Estimated by a model fitted to DFT

When the I4/mmm TiAl3(001)/Fm-3m Rh(110) interface is calculated with surrogate r²SCAN+rVV10, the work of interfacial separation is 5.2 J m-2. We ran surrogate r²SCAN+rVV10 on the I4/mmm MoSi2(101)/Pm-3m LiTl(100) interface and found that its work of interfacial separation is 1.9 J m-2. When a film of CoAl(110) on polar orthorhombic hafnia-structured ZrO2(100) is calculated with surrogate r²SCAN+rVV10 (remark: this method failed a lab check: a work of adhesion's change between two substrates), the work of separation (WoS) is 1.51 J m-2. We ran surrogate r²SCAN+rVV10 on the P4/nmm BiOCl(001)/P4mm BaTiO3(100) interface and found that its work of interfacial separation is 0.61 J m-2. We ran surrogate r²SCAN+rVV10 on the Cmcm Zr3AlN(021)/Pm-3m PrCd(100) interface and found that its work of interfacial separation is 2.48 J m-2. We ran surrogate r²SCAN+rVV10 on a film of TiAl(101) on C49-structured TiSi2(001) (remark: this method has passed no lab check, and failed one on pairs that react) and found that its work of separation (WoS) is 3.3 J m-2. When the Pm-3m YPt3(100)/Fm-3m PbS(110) interface is calculated with surrogate r²SCAN+rVV10 (remark: this method failed a lab check: work of separation), the work of interfacial separation is 1.84 J m-2. When the Fm-3m YB12(110)/F-43m GaP(110) interface is calculated with surrogate r²SCAN+rVV10 (remark: this method failed a lab check: work of separation), the work of interfacial separation is 2.25 J m-2. When a film of CuZn(110) on MoSi2(101) is calculated with surrogate r²SCAN+rVV10 (remark: this method has passed no lab check, and failed one on pairs that react), the work of separation (WoS) is 2.96 J m-2. We ran surrogate r²SCAN+rVV10 on the Fm-3m Co2MnSn(110)/Im-3m Ir3Ge7(110) interface and found that its work of interfacial separation is 2.92 J m-2. We ran surrogate r²SCAN+rVV10 on the Pm-3m LuPd(110)/Cmc21 Si2N2O(110) interface (remark: this method failed a lab check: work of separation) and found that its work of interfacial separation is 2.76 J m-2. We ran surrogate r²SCAN+rVV10 on the P4/nmm BaHI(001)/F-43m BeS(110) interface and found that its work of interfacial separation is 0.18 J m-2. We ran surrogate r²SCAN+rVV10 on the Pmc21 AlGaN2(100) [wurtzite (11-20)]/Fm-3m Mg2Si(110) interface and found that its work of interfacial separation is 1.46 J m-2. When the P-3m1 Ba3MgNb2O9(10-12)/P42/mnm GeO2(110) interface is calculated with surrogate r²SCAN+rVV10, the work of interfacial separation is 1.78 J m-2. When the Fm-3m ZrB12(100)/I4/mmm Gd2BiO2(101) interface is calculated with surrogate r²SCAN+rVV10, the work of interfacial separation is 2.2 J m-2. When a film of Ta(110) on BaWO4(101) is calculated with surrogate r²SCAN+rVV10 (remark: this method failed a lab check: a work of adhesion's change between two substrates), the work of separation (WoS) is 0.87 J m-2.